Properties predicted by machine learning for possibly hypothetical materials (not calculations)

We ran ML-DFT-r2SCAN on amorphous HfO₂-SnO₂-B₂O₃ (34.6 mol% SnO₂ and 11.7 mol% B₂O₃, balance HfO₂) (remark: a learned potential made the glass) and found that its static dielectric constant is 14.
We ran ML-DFT-r2SCAN on amorphous Se₅₅Ge₃₁In₁₄ (remark: a learned potential made the glass) and found that its static dielectric constant is 20.
When amorphous ZrO₂-Bi₂O₃-La₂O₃-TeO₂ (23.9 mol% Bi₂O₃, 7.7 mol% TeO₂ and 5.2 mol% La₂O₃, balance ZrO₂) is calculated with ML-DFT-r2SCAN (remark: a learned potential made the glass), the static dielectric constant is 24.
When amorphous Sb30Se55Te15 is calculated with ML-DFT-r2SCAN (remark: a learned potential made the glass), the static dielectric constant is 30.